monolayer MoTe2 on Pt(100) by ML-r2SCAN+rVV10 with HSE06 band edges (remark: this method failed a lab check) → electron barrier 0.82 eV
Nb (110)/1L-GaTe by ML-r2SCAN+rVV10 with HSE06 band edges (remark: this method failed a lab check) → electron barrier 0.62 eV
TaN (100)/1L-PbI2 by ML-r2SCAN+rVV10 with HSE06 band edges (remark: this method failed a lab check) → electron barrier 0.54 eV
Ag (100)/1L-MoSe2 by ML-r2SCAN+rVV10 with HSE06 band edges (remark: this method failed a lab check) → electron barrier 0.53 eV
Cu (111)/1L-TiS3 by ML-r2SCAN+rVV10 with HSE06 band edges (remark: this method failed a lab check) → electron barrier 0.19 eV
Ta (111)/1L-antimonene by ML-r2SCAN+rVV10 with HSE06 band edges (remark: this method failed a lab check) → electron barrier 1.21 eV
TiC (100)/1L-GaSe by ML-r2SCAN+rVV10 with HSE06 band edges (remark: this method failed a lab check) → electron barrier 1.04 eV
Fe (110)/1L-GaSe by ML-r2SCAN+rVV10 with HSE06 band edges (remark: this method failed a lab check) → electron barrier 0.85 eV
ZrTe2/1L-PbI2 by ML-r2SCAN+rVV10 with HSE06 band edges (remark: this method failed a lab check) → electron barrier 0.80 eV
Sn (101)/1L-TiS3 by ML-r2SCAN+rVV10 with HSE06 band edges (remark: this method failed a lab check) → electron barrier 0.22 eV
As (0001)/1L-BiOBr by ML-r2SCAN+rVV10 with HSE06 band edges (remark: this method failed a lab check) → electron barrier -0.14 eV
Sn (100)/1L-ZrS3 by ML-r2SCAN+rVV10 with HSE06 band edges (remark: this method failed a lab check) → electron barrier 0.11 eV
Ni (100)/1L-HfS2 by ML-r2SCAN+rVV10 with HSE06 band edges (remark: this method failed a lab check) → electron barrier 0.43 eV
In (101)/1L-SnS2 by ML-r2SCAN+rVV10 with HSE06 band edges (remark: this method failed a lab check) → electron barrier 0.16 eV
HfTe2/1L-GaS by ML-r2SCAN+rVV10 with HSE06 band edges (remark: this method failed a lab check) → electron barrier 1.27 eV
ZrSiSe/1L-MoTe2 by ML-r2SCAN+rVV10 with HSE06 band edges (remark: this method failed a lab check) → electron barrier 1.16 eV
Pd (100)/1L-Sb2Te3 by ML-r2SCAN+rVV10 with HSE06 band edges (remark: this method failed a lab check) → electron barrier 0.03 eV
Tl (10-10)/1L-PtSe2 by ML-r2SCAN+rVV10 with HSE06 band edges (remark: this method failed a lab check) → electron barrier 0.62 eV
AuAl2 (111)/1L-MoSSe (S side down) by ML-r2SCAN+rVV10 with HSE06 band edges (remark: this method failed a lab check) → electron barrier 0.38 eV
AuIn2 (111)/1L-BiOBr by ML-r2SCAN+rVV10 with HSE06 band edges (remark: this method failed a lab check) → electron barrier -0.41 eV
Au (100)/1L-Bi2Te3 by ML-r2SCAN+rVV10 with HSE06 band edges (remark: this method failed a lab check) → electron barrier -0.60 eV
PdBi2/1L-WSSe (S side down) by ML-r2SCAN+rVV10 with HSE06 band edges (remark: this method failed a lab check) → electron barrier 0.26 eV
Rh (111)/1L-Bi2Te3 by ML-r2SCAN+rVV10 with HSE06 band edges (remark: this method failed a lab check) → electron barrier -0.59 eV
monolayer MoS2 on TaC(100) by ML-r2SCAN+rVV10 with HSE06 band edges (remark: this method failed a lab check) → electron barrier 0.20 eV
Ag (100)/1L-MoTe2 by ML-r2SCAN+rVV10 with HSE06 band edges (remark: this method failed a lab check) → electron barrier 0.47 eV
ZrTe2/1L-MoSe2 by ML-r2SCAN+rVV10 with HSE06 band edges (remark: this method failed a lab check) → electron barrier 1.16 eV
monolayer GeSe on ZrC(100) by ML-r2SCAN+rVV10 with HSE06 band edges (remark: this method failed a lab check) → electron barrier 1.08 eV
ZrSiS/1L-HfSe2 by ML-r2SCAN+rVV10 with HSE06 band edges (remark: this method failed a lab check) → electron barrier 0.28 eV
TiS2/1L-SnS2 by ML-r2SCAN+rVV10 with HSE06 band edges (remark: this method failed a lab check) → electron barrier 0.89 eV
Zn (10-10)/1L-Bi2Se3 by ML-r2SCAN+rVV10 with HSE06 band edges (remark: this method failed a lab check) → electron barrier -0.78 eV
monolayer MoS2 on Fe(100) by ML-r2SCAN+rVV10 with HSE06 band edges (remark: this method failed a lab check) → electron barrier 0.55 eV
Ti2CCl2/1L-MoSSe (S side down) by ML-r2SCAN+rVV10 with HSE06 band edges (remark: this method failed a lab check) → electron barrier 0.38 eV